Machine-learning estimates (not first-principles results).

Calculations on the (11$\bar{2}$0) surface of Na$_2$MoO$_4$ (sodium molybdate) [R$\bar{3}$] (from the bulk band edges) with ML-HSE06 hybrid DFT yield a valence band maximum below the vacuum level of 8.20 eV. With ML-HSE06 hybrid DFT, we obtain for the (3 1 0) surface of InSiSbO$_6$ [Cm] (from the bulk band edges) a valence band maximum below the vacuum level of 8.80 eV. Calculations on the (0001) surface of CaMn$_2$F$_6$ [P$\bar{3}$1m] (from the bulk band edges) with ML-HSE06 hybrid DFT yield a valence band maximum below the vacuum level of 7.21 eV. Calculations on the (1 0 0) surface of Ba$_4$In$_6$O$_{13}$ [Iba2] (from the bulk band edges) with ML-r2SCAN meta-GGA yield a valence band maximum below the vacuum level of 5.36 eV. With ML-HSE06 hybrid DFT, we obtain for the (0 0 1) surface of VGa$_2$O(SeO$_3$)$_3$ [Pmna] (from the bulk band edges) a valence band maximum below the vacuum level of 6.55 eV. With ML-r2SCAN meta-GGA, we obtain for the (1 1 0) surface of trirutile-type magnesium bismuthate (from the bulk band edges) a valence band maximum below the vacuum level of 7.98 eV. Calculations on the (1 0 2) surface of Rb$_2$Li$_2$MgTe$_4$ [I$\bar{4}$2d] (from the bulk band edges) with ML-HSE06 hybrid DFT yield a valence band maximum below the vacuum level of 4.76 eV. Calculations on the (1 1 3) surface of Na$_2$MgInF$_7$ [P$\bar{1}$] (from the bulk band edges) with ML-HSE06 hybrid DFT yield a valence band maximum below the vacuum level of 10.24 eV. Calculations on the (0001) surface of Ca$_2$Pt$_3$O$_8$ [R$\bar{3}$m] (from the bulk band edges) with ML-HSE06 hybrid DFT yield a valence band maximum below the vacuum level of 3.89 eV. Calculations on the (1 1 0) surface of As$_9$O$_{21}$(PO$_4$) [I$\bar{4}$] (from the bulk band edges) with ML-r2SCAN meta-GGA yield a valence band maximum below the vacuum level of 9.88 eV. With ML-r2SCAN+rVV10, we obtain for the (0 0 1) surface of CH$_5$B$_9$Cl$_5$Rb [P4/nmm] (from the bulk band edges) a valence band maximum below the vacuum level of 6.66 eV. With ML-r2SCAN meta-GGA, we obtain for the (11-1) surface of Y2Be2O5 [C2/c] (from the bulk band edges) a valence band maximum below the vacuum level of 5.76 eV.